crystal  theory  electron barrier height [eV]
Nb(110) on SnO2(101) (rutile structure)  ML-r2SCAN+rVV10 with HSE06 band edges  -0.33
Bi(0001)/SiO₂(0001) (quartz type) stack  ML-r2SCAN+rVV10 with HSE06 band edges  2.09
Sn(100) on MoO3(100) (molybdite structure)  ML-r2SCAN+rVV10 with HSE06 band edges  0.39
Ni(111)/β-NaFeO2-type MgSiN₂(100) stack  ML-r2SCAN+rVV10 with HSE06 band edges  3.30
Pt(001)/calcite-type MgCO₃(101̄4) stack  ML-r2SCAN+rVV10 with HSE06 band edges  3.58
Tl(0001)/M′-fergusonite-type YTaO₄(010) stack  ML-r2SCAN+rVV10 with HSE06 band edges  0.89
Sn(100)/rhombohedral oxyfluoride-type YOF(0001) stack  ML-r2SCAN+rVV10 with HSE06 band edges  3.10
Co(0001)/cubic perovskite-type KTaO₃(110) stack  ML-r2SCAN+rVV10 with HSE06 band edges  -0.26
Cd(0001)/M′-fergusonite-type YTaO₄(010) stack  ML-r2SCAN+rVV10 with HSE06 band edges  0.96
Ir(111)/spinel-type MgGa₂O₄(001) stack  ML-r2SCAN+rVV10 with HSE06 band edges  2.08
Rh(111)/Zr-terminated orthorhombic perovskite-type CaZrO₃(010) stack  ML-r2SCAN+rVV10 with HSE06 band edges  2.71
Cu(111) on BiOCl(001) (matlockite structure)  ML-r2SCAN+rVV10 with HSE06 band edges  -0.03